Estimates, from a fitted model

For each compound: ML-estimated volume per atom V₀ [Å³]; ML-estimated incompressibility [gigapascals]; ML-estimated formation enthalpy [eV per atom]; ML-estimated melting point [kelvins]
H5C4SeN3O4: 10.6 14.3 -0.42 413
ErZr2CuO6F: 11.9 143 -3.30 1935
FeRh8: 13.7 250 -0.03 1930
La3PbO (Pm-3m): 26 72 -1.66 1810
KAlIr2C6O5 (P2_1/c): 17.7 46.9 -0.93 1152
Cu2B9H6C6F: 9.0 55 -0.23 956
PdGa4O7: 11.1 167 -1.98 1693
Ce3ZnGaS7: 23 64 -1.91 1703